| formula | space group | system | method | remark | midgap formation energy [eV] |
|---|---|---|---|---|---|
| Sc₄In₆Se₁₀O₅ | I4₁md | vacant Se site, under the most favorable growth conditions for the defect | ML-r2SCAN+rVV10 with HSE06 band edges | further charges may be stable | 0.7 |
| CsNbB2O6 | Pmn21 | F on O's site, in the growth that favours it most | ML-r2SCAN with HSE06 band edges | further charges may be stable | -0.9 |